Estimates for ideal, clean interfaces

ML-predicted r²SCAN+rVV10 gives orthorhombic Nb₃B₄(001) grown on trigonal SiO₂(101̄0) (remark: this method failed a lab check: work of separation) a work per unit area to separate the interface into two free surfaces of 3.4 J m-2.
ML-predicted r²SCAN+rVV10 gives cubic CoSi₂(111) grown on A-Nd₂O₃(0001) (remark: this method failed a lab check: work of separation) a work per unit area to separate the interface into two free surfaces of 1.8 J m-2.
ML-predicted r²SCAN+rVV10 predicts that B2 YbIn(111) grown on body-centered cubic Nb(100) has a work per unit area to separate the interface into two free surfaces of 2.9 J m-2.
ML-predicted r²SCAN+rVV10 predicts that Pm-3m TaIr3(111) on Pm-3m ScPt(111) has a work per unit area to separate the interface into two free surfaces of 3.8 J m-2.
ML-predicted r²SCAN+rVV10 predicts that Im-3m V(100) on Fd-3m C(100) (remark: this method failed a lab check: work of separation) has a work per unit area to separate the interface into two free surfaces of 5.1 J m-2.
ML-predicted r²SCAN+rVV10 gives orthorhombic PdGe(101) grown on face-centered cubic Th(100) a work per unit area to separate the interface into two free surfaces of 2.9 J m-2.
ML-predicted r²SCAN+rVV10 gives Fd-3m Si(100) on F-43m AlAs(110) a work per unit area to separate the interface into two free surfaces of 1.6 J m-2.
ML-predicted r²SCAN+rVV10 gives tetragonal ZnP₂(001) grown on tetragonal BaWO₄(001) a work per unit area to separate the interface into two free surfaces of 0.5 J m-2.